Please note that all values here are machine-learned estimates of the indicated method's results, not actual calculations or measurements. Some random noise has been added.

Within estimated HSE06, the binding energy (positive if they attract) (between neutral defects) for a complex of a substitutional calcium atom and a substitutional selenium atom in Si-I comes to 2.82 eV.
The short answer is that the estimated HSE06 E<sub>b</sub> for neutral pair from neutral constituents (> 0 is attractive) for the Ca<sub>Zr</sub>–Pt<sub>i</sub> center in ordered Hf<sub>0.5</sub>Zr<sub>0.5</sub>O<sub>2</sub> (Pc, alloy with ordered site occupancy) is 5.6 eV.
Property: segregation energy per atom (most stable interface position minus a position inside the semiconductor); system: an interface between CoSi2 and Ge(110) containing manganese at an interstitial site (remark: an idealized interface); estimated r2SCAN value: -4.07 eV.
The estimated HSE06 prediction for the binding energy (energy released on pairing) for neutral defects of the N-Cd pair (N_i–Cd_Ge) in zinc-blende Si0.5Ge0.5 (modeled as an ordered alloy) is 1.69 eV.
For the complex formed by the oxygen vacancy and scandium replacing germanium in tetragonal germanium dioxide, the estimated HSE06 binding energy (neutral defects, isolated defects minus complex) is about 1.90 eV.
Here the binding energy (positive if they attract) (between neutral defects) for the (Cu_Si–Ni_Si) defect complex in zincblende SiGe (ordered alloy structure) is given by estimated HSE06 as 0.15 eV.
The predicted association energy for neutral pair from neutral constituents (positive = bound) for a complex of chlorine substituting for oxygen and phosphorus substituting for oxygen in ceria (CeO2) (Fm-3m), using estimated HSE06, is 1.8 eV.
Evaluating the complex binding energy for neutral pair from neutral constituents (positive means attraction) for the bromine–hydrogen complex (Br$_\text{N}$–H$_\text{N}$) in hexagonal BN with estimated HSE06 gives 6.1 eV.
Next is interstitial aluminum at the interface that Ge(001) forms with Ta5Si3 (relaxed from COD 1528331) (remark: an idealized interface), where estimated r2SCAN puts the interface segregation energy (referenced to the dopant inside the semiconductor, negative if the best interface site attracts it) at -3.2 eV.
The estimated HSE06 functional places the interstitial binding energy (relative to the existing neutral cluster and a distant neutral interstitial, positive if bound) for the S_i defect attached to the N2V cluster in germanium at about 4.08 eV.
